{"formula": "C14H13NO", "sg": "Pc", "xc": "ML-r²SCAN, without spin-orbit coupling, over all directions", "me* [m₀]": 5}